Estimates for ideal, clean interfaces

crystal & functional & remark & result \\
\hline
Ti₃Al(0001) (P6₃/mmc)/ZnCr₂O₄(111) (Fd-3m) stack & estimated r2SCAN+rVV10 & this method failed a lab check: work of separation & work of interfacial separation 3.31 J/m² \\
PdAs₂(110) (Pa-3)/YPt₃(110) (Pm-3m) stack & estimated r2SCAN+rVV10 & - & work of interfacial separation 3.32 J/m² \\
Mo₃Si(111) (Pm-3n)/CaZn₂As₂(0001) (P-3m1) stack & estimated r2SCAN+rVV10 & this method failed a lab check: work of separation & work of interfacial separation 2.88 J/m² \\
LaCd(110) (Pm-3m)/TmMg(100) (Pm-3m) stack & estimated r2SCAN+rVV10 & - & work of interfacial separation 1.91 J/m² \\
Fm-3m HfB12(100) on Fm-3m Co(111) & estimated r2SCAN+rVV10 & - & work of interfacial separation 4.74 J/m² \\
BiSe₂(100) (C2/m)/BaSnO₃(110) (Pm-3m) stack & estimated r2SCAN+rVV10 & - & work of interfacial separation 1.26 J/m² \\
Ta₂Ni(101) (I4/mcm)/PtCoO₂(0001) (R-3m) stack & estimated r2SCAN+rVV10 & - & work of interfacial separation 6.91 J/m² \\
LaCd(111) (Pm-3m)/Rh(100) (Fm-3m) stack & estimated r2SCAN+rVV10 & - & work of interfacial separation 3.77 J/m² \\
BaS₃(100) (P-42₁m)/KLaTe₂(0001) (R-3m) stack & estimated r2SCAN+rVV10 & - & work of interfacial separation 0.28 J/m² \\
Sr(111) on TiSi2(001) (C49 structure) & estimated r2SCAN+rVV10 & this method has passed no lab check, and failed one on pairs that react & work of separation (WoS) 1.5 J/m² \\
HfSi₂(101) (C49 structure)/Ce(001) interface & estimated r2SCAN+rVV10 & this method has passed no lab check, and failed one on pairs that react & work of separation (WoS) 2.92 J/m² \\
ScPd₃(110) (Pm-3m)/LaFeO₃(100) (Pnma) stack & estimated r2SCAN+rVV10 & this method failed a lab check: work of separation & work of interfacial separation 2.32 J/m² \\